Rough figures, taken from calculations and perturbed at random.

The table lists the approximate r2SCAN+rVV10 with HSE06 band edges valence band offset ΔEv (positive if lower in In2Se3-oct) for In2Se3-oct on ZrSe3 (remark: unreliable, as it has next to no gap; this method failed a lab check: barrier for holes) as about 0.7 eV.
When the C_N–H_i center in hexagonal BN is treated with approximate PBE0, the pairing energy (energy released on pairing) for (C_N-H_i) (q = 0) from C_N (q = -1) + H_i (q = +1) is about 2.2 eV.
The entry for 1L-WSSe (S side down) supported on 1T-TaSe2 (remark: this method failed a lab check: a barrier's change between two contacts, against spectra) records the approximate r2SCAN+rVV10 with HSE06 band edges barrier height ΦBp as 1.1 eV.
Result for the O_N–V_Si center in beta-Si3N4 (P6_3/m) (remark: the host may rearrange around O_N–v_Si(-1); O_N–v_Si can rearrange into a lower defect), approximate HSE06 hybrid DFT level, metastable (-/2-) charge transition level below the CBM: 3.1 eV.
The approximate r2SCAN+rVV10 with HSE06 band edges prediction for the conduction band offset ΔEc (positive if lower in In4Te3) of F-43m GaN(110) on Pnnm In4Te3(010) is 1.00 eV.
For the In_Hf–Zr_Hf center in monoclinic HfO2, approximate HSE06 hybrid DFT gives the pairing energy (energy released on pairing) for neutral defects as about -0.55 eV.
Method: approximate HSE06 hybrid DFT; property: energy to transfer the dopant from the In0.5Ga0.5As interior to the interface; structure: substitutional Zn on the Al, Ga or In site at the In0.5Al0.5As/In0.5Ga0.5As(001) heterointerface (1.44×10¹⁴ cm⁻²); value: 0.0 eV.
Method: approximate r2SCAN meta-GGA; property: energy at the Ge site in bulk Si0.5Ge0.5 relative to the main interface site; structure: C substituting for Ge or Si at the Si0.5Ge0.5/Si(001) heterointerface (1.69×10¹⁴ cm⁻²) (remark: the alloy is an ordered stand-in); value: 0.20 eV.
Our approximate r2SCAN+rVV10 with HSE06 band edges estimate of the conduction band offset ΔEc (positive if lower in ZnS) for α-SrTa2O6(100) on top of cubic ZnS(110) is about -1.2 eV.
According to approximate HSE06 hybrid DFT, the pairing energy (energy released on pairing) for neutral defects for the C_Al–N_O center in sapphire (Al2O3) equals about 5.01 eV.
